BeS(110) deposited on BaAgP(10-10) by ML-r2SCAN+rVV10 with HSE06 band edges => Ev(BeS) - Ev(BaAgP) -3.0 eV